Machine-learning estimates, not calculations

ML-predicted r2SCAN+rVV10 run on MnGa(001) [P4/mmm] with an Ag(111) [Fm3̄m] overlayer finished: work of separation = 2.5 J/m2
ML-predicted r2SCAN+rVV10 run on CdP₂(100) [Pna2₁] with a Sb₂S₃(100) [Pnma] overlayer finished: work of separation = 0.3 J/m2
ML-predicted r2SCAN+rVV10 run on ZrO₂(100) [P4₂/nmc] with a C(111) [Fd3̄m] overlayer finished: work of separation = 0.6 J/m2
ML-predicted r2SCAN+rVV10 run on Li₃TaO₄(001) [C2/c] with a Nd₂O₂Te(103) [I4/mmm] overlayer finished: work of separation = 1.1 J/m2
ML-predicted r2SCAN+rVV10 run on SrNiF₆(112̄0) [R3̄m] with a MnF₂(101) [P4₂/mnm] overlayer finished: work of separation = 0.5 J/m2
ML-predicted r2SCAN+rVV10 run on NaYS₂(0001) [R3̄m] with a TbMg(111) [Pm3̄m] overlayer (remark: this method failed a lab check: work of separation) finished: work of separation = 0.9 J/m2
ML-predicted r2SCAN+rVV10 run on BiAlO₃(112̄0) [R3c] with a RbSmSe₂(101̄4) [R3̄m] overlayer finished: work of separation = 1 J/m2
ML-predicted r2SCAN+rVV10 run on La(001) on KBr(001) (rock salt structure) (remark: this method failed a lab check: a work of adhesion's change between two substrates) finished: work of separation = 0.4 J/m2
ML-predicted r2SCAN+rVV10 run on TeO₃(0001) [R3̄c] with a LaBO₃(100) [Pnma] overlayer finished: work of separation = 1.6 J/m2
ML-predicted r2SCAN+rVV10 run on Y₃TaO₇(110) [C222₁] with a CeO₂(111) [Fm3̄m] overlayer finished: work of separation = 2.1 J/m2
ML-predicted r2SCAN+rVV10 run on TiAl₃(001) [I4/mmm] with a LaRh₂(100) [Fd3̄m] overlayer finished: work of separation = 4.2 J/m2
ML-predicted r2SCAN+rVV10 run on RuSi(100) [P2₁3] with a TmIn₃(100) [Pm3̄m] overlayer (remark: this method failed a lab check: work of separation) finished: work of separation = 3.1 J/m2
ML-predicted r2SCAN+rVV10 run on KSmS₂(101̄1) [R3̄m] with a DyH₂(111) [Fm3̄m] overlayer (remark: this method failed a lab check: work of separation) finished: work of separation = 0.8 J/m2
ML-predicted r2SCAN+rVV10 run on I4/mmm La2BiO2(101) on Pmn21 Cu2ZnSiS4(010) (remark: this method failed a lab check: work of separation) finished: work of separation = 0.7 J/m2
ML-predicted r2SCAN+rVV10 run on HfB₂(101̄1) [P6/mmm] with a SrHg(110) [Pm3̄m] overlayer finished: work of separation = 1.9 J/m2
ML-predicted r2SCAN+rVV10 run on Fm-3m Pt(100) on F-43m AlAs(111)B (remark: this method failed a lab check: work of separation) finished: work of separation = 3.4 J/m2